Estimates, from a fitted model

For each compound: ML-estimated band gap [eV]; ML-estimated bulk modulus [GPa]; ML-estimated Debye temperature [kelvins]; ML-estimated optical dielectric constant
cubic CsScSe2 [Fm-3m], 2.39, 41, 220, 5.7
EuAl2Te4, 1.87, 27, 180, 6.6
Ca2Nb8Pd3S12O13, 1.18, 78, 330, 8.1
Zn4.2GaSn0.8O7, 3.09, 150, 440, 3.67
F2, 6.13, 4.0, 160, 2.24
TbIn0.88Ga0.12S2, 1.83, 45, 220, 7.4
Ni3As2O6, 3.23, 120, 460, 4.17
ordered Cs1.5K1.5PdF7, 2.66, 28, 210, 2.25